Rough figures, taken from calculations and perturbed at random.

The approximate HSE06 E_bind (positive = bound) for (Nb_Zr–Hᵢ)¹⁻ from Nb_Zr⁰ + Hᵢ¹⁻ for an interstitial H atom neighboring Nb at the Zr position in baddeleyite (zirconium(IV) oxide) is 0.23 eV.
For the 2D heterostructure WSe₂/MoSeS (remark: this method failed a lab check: barrier for holes), the hole barrier from MoSeS into WSe₂ expected from approximate r2SCAN+rVV10 with HSE06 band edges is -1.0 eV.
The E_bind (positive = bound) for neutral pair from neutral constituents obtained with approximate HSE06 for an interstitial H atom neighboring a Ga vacancy defect in gallium mononitride (GaN) is about 5.39 eV.
With the approximate HSE06 functional, the segregation energy from bulk Ge for Tl in place of Ge at the interface of GaAs on Ge(001) (1.55×10¹⁴ per cm²) works out to -0.63 eV.
The predicted E_bind (positive = bound) for (Vac_O–Hᵢ)¹⁻ from Vac_O⁰ + Hᵢ¹⁻ for an interstitial H atom neighboring an O vacancy defect in hafnium(IV) silicate (HfSiO₄) (#141), using approximate r²SCAN, is 0.58 eV.
The approximate r²SCAN result for the E_bind (positive = bound) for (Fe_Ga–In_Ga)¹⁺ from Fe_Ga¹⁺ + In_Ga⁰ of In at the Ga position neighboring Fe at the Ga position in monoclinic gallium sesquioxide is about -0.10 eV.
The segregation energy from bulk Si obtained with approximate r²SCAN for B in place of Ge or Si at the interface of Si0.5Ge0.5 on Si(001) (1.69×10¹⁴ per cm²) (remark: the alloy is an ordered stand-in) is about -0.14 eV.
The approximate HSE06 value of the E_bind (positive = bound) for neutral pair from neutral constituents for Y at the Ti position neighboring Nb at the Ti position in anatase titanium(IV) oxide (#141) is about 2.94 eV.
According to approximate r2SCAN with HSE06 band edges, the Schottky barrier height for holes for V₃Si/Si(110), with Ge segregated at the interface (remark: this method failed its lab check) equals about 0.82 eV.
Based on approximate r²SCAN, the (0/1+) charge transition level above the VBM for Si at the B position neighboring C at the N position in hexagonal boron nitride is estimated at about 0.9 eV.
Going by approximate HSE06, the E_bind (positive = bound) for neutral pair from neutral constituents for C on Si's site next to Sn on Si's site in diamond cubic Si (Fd-3m) should be 0.37 eV.
